Approximate values: calculated results with some random noise added.

The approximate r2SCAN+rVV10 with HSE06 band edges prediction for the conduction-band offset (SrMg2Bi2 minus GaSb) of SrMg2Bi2(0001) (P-3m1) deposited on GaSb(110) (F-43m) is about 0.46 eV.
Q: What is the approximate r2SCAN+rVV10 with HSE06 band edges conduction-band offset (HfGeO4 minus Ge) for HfGeO4(001) (I41/a) deposited on Ge(111) (Fd-3m)? A: about 1.51 eV.
Modelling Bi2OS2(001) (P4/nmm) deposited on YOF(0001) (R-3m) with approximate r2SCAN+rVV10 with HSE06 band edges, one finds that the conduction-band offset (Bi2OS2 minus YOF) is -4.10 eV.
In approximate r2SCAN+rVV10 with HSE06 band edges, the conduction-band offset (CdS minus Mg2NF) associated with F-43m CdS(100) on I41/amd Mg2NF(001) is -2.5 eV.
Here the conduction-band offset (BiInO3 minus KMnF3) for BiInO3(010) (Pna21) deposited on KMnF3(110) (Pm-3m) is given by approximate r2SCAN+rVV10 with HSE06 band edges as about -1.9 eV.
[approximate r2SCAN+rVV10 with HSE06 band edges] The conduction-band offset (AgScSe2 minus BAs) for P-3m1 AgScSe2(0001) on F-43m BAs(111)B is -0.98 eV.
Approximate r2SCAN+rVV10 with HSE06 band edges puts the conduction-band offset (InN minus ThO2) for P63mc InN(10-10) on Fm-3m ThO2(111) at -3.3 eV.
Note on MoS2(0001) (P63/mmc) deposited on GeS(100) (Pnma): conduction-band offset (MoS2 minus GeS) with approximate r2SCAN+rVV10 with HSE06 band edges is about -0.8 eV.
Within the approximate r2SCAN+rVV10 with HSE06 band edges approximation, the conduction-band offset (Si minus BaTiSi3O9) for Si(111) (Fd-3m) deposited on BaTiSi3O9(0001) (P-6c2) takes the value -0.96 eV.
Question: For GeTe(110) (Fm-3m) deposited on La2Hf2O7(110) (Fd-3m), what is the conduction-band offset (GeTe minus La2Hf2O7) in approximate r2SCAN+rVV10 with HSE06 band edges? Answer: -2.91 eV.
For Ag2BaGeS4(110) (I-42m) deposited on HfS2(0001) (P-3m1), the conduction-band offset (Ag2BaGeS4 minus HfS2) expected from approximate r2SCAN+rVV10 with HSE06 band edges is about 1.10 eV.
The value we adopt for the approximate r2SCAN+rVV10 with HSE06 band edges conduction-band offset (RuAl2 minus YPtSb) of RuAl2(111) (Fddd) deposited on YPtSb(110) (F-43m) is 0.3 eV.
